These calculated values have been blurred a little, so none is exact.

Q: What is the approximate HSE ΔEv (Ge relative to Si) for the Ge/Si(001) interface? A: about 0.9 eV.
Next is the interface of Ge on Si(110), where approximate HSE puts the ΔEv (Ge relative to Si) at about 0.9 eV.
The ΔEv (Al0.25Ga0.75N relative to GaN) obtained with approximate r²SCAN for the Al0.25Ga0.75N/GaN(0001) heterojunction is -0.1 eV.
The short answer is that the approximate r²SCAN ΔEv (Si0.75Ge0.25 relative to Si) for the Si0.75Ge0.25/Si(001) heterointerface (remark: the alloy is an ordered stand-in) is 0.26 eV.
The value we adopt for the approximate r²SCAN ΔEv (Si0.5Ge0.5 relative to Si) of the Si0.5Ge0.5/Si(111) heterointerface (remark: the alloy is an ordered stand-in) is 0.5 eV.
For a system consisting of the In0.5Ga0.5As/InP(001) heterojunction, the approximate HSE ΔEv (In0.5Ga0.5As relative to InP) is 0.43 eV.
Checked the approximate HSE ΔEv (Ge relative to Si0.25Ge0.75) for the interface of Ge on Si0.25Ge0.75(001) (remark: the alloy is an ordered stand-in) and got 0.24 eV.
Evaluating the ΔEv (Si0.75Ge0.25 relative to Si) for the Si0.75Ge0.25/Si(110) heterointerface (remark: the alloy is an ordered stand-in) with approximate r²SCAN gives about 0.06 eV.
Question: For the Ge/Si(111) interface, what is the ΔEv (Ge relative to Si) in approximate r²SCAN? Answer: 0.75 eV.
Density functional theory with approximate r²SCAN puts the ΔEv (AlAs relative to GaAs) for the interface of AlAs on GaAs(001) at -0.5 eV.
